- Be31NiO32 (Fmm2, no. 42): ML-HSE06 low-frequency dielectric constant 7
- Cs2KMnF6 (R-3m, no. 166): ML-r2SCAN+U and HSE06 low-frequency dielectric constant 7
- MnFe2F8 (Cmmm, no. 65): ML-PBEsol+U low-frequency dielectric constant 9
- NaInTe2 (I-42d): ML-r2SCAN and r2SCAN+rVV10 low-frequency dielectric constant 9
- Mg4VO5 (I4/m): ML-r2SCAN+U and HSE06 low-frequency dielectric constant 9
- Ca2NpUCu3S7 (C2/m, no. 12): ML-HSEsol low-frequency dielectric constant 14
- Rb2SbSiS4 (I-42m): ML-r²SCAN low-frequency dielectric constant 10
- ScNb3O6 (P6322): ML-r2SCANh low-frequency dielectric constant 14
- Mn(ClO3)2 (Pa-3, no. 205): ML-r2SCAN+U and HSE06 low-frequency dielectric constant 5.7
- K2NaAgF4 (P2/m, no. 10): ML-r²SCAN low-frequency dielectric constant 7
- Fe3O3(PO4) (R3m, no. 160): ML-r2SCAN+U and HSE06 low-frequency dielectric constant 11
- barium chromate (BaCrO4) (C2/m, no. 12): ML-r²SCAN low-frequency dielectric constant 9
- Mn2VSbO6 (Pna21, no. 33): ML-r²SCAN low-frequency dielectric constant 20
- InSiS3 (C2/m, no. 12): ML-r2SCAN and r2SCAN+rVV10 low-frequency dielectric constant 14
- Lu2ZnSe4 (Pnma): ML-r2SCAN and r2SCAN+rVV10 low-frequency dielectric constant 13
- ScGaN2 (P2, no. 3): ML-r²SCAN low-frequency dielectric constant 13
- ThTiP4Pd3S5 (P1, no. 1): ML-r2SCAN and HSE06 low-frequency dielectric constant 19
- HZO (HfZrO4) (C2/m, no. 12): ML-r²SCAN low-frequency dielectric constant 14
- Li2CoGaF8 (Cmmm, no. 65): ML-r2SCAN+U and HSE06 low-frequency dielectric constant 8
- Ta2SbAsO10 (P212121, no. 19): ML-r²SCAN low-frequency dielectric constant 17
- Cu2SiAgBWO8 (C2, no. 5): ML-r²SCAN low-frequency dielectric constant 10
- LiAlSb2O8 (P-1, no. 2): ML-r²SCAN low-frequency dielectric constant 12
- Ag3PSe4 (Pmn21, no. 31): ML-r²SCAN low-frequency dielectric constant 11
- NiAl2GeO6 (Pna21, no. 33): ML-r2SCAN+U and HSE06 low-frequency dielectric constant 9
- Sr3PbMn4O10 (Pmn21): ML-r2SCAN+U and HSE06 low-frequency dielectric constant 24
- Mg2Ge2Se3S (C2/m, no. 12): ML-r2SCAN and r2SCAN+rVV10 low-frequency dielectric constant 67
- Ba3GaN3H2 (P21, no. 4): ML-r²SCAN low-frequency dielectric constant 21
- BaLa2PdS5 (P4/mbm, no. 127): ML-r²SCAN low-frequency dielectric constant 24
- TiTa3O6 (R-3): ML-r2SCAN+U low-frequency dielectric constant 20
- Ba3Ti2O7 (Fmm2, no. 42): ML-r2SCAN+U and HSE06 low-frequency dielectric constant 36
- LaBiMgSiO6 (R3): ML-r²SCAN low-frequency dielectric constant 38
- Fr2Mn3S4 (Ibam, no. 72): ML-r2SCAN and HSE06 low-frequency dielectric constant 8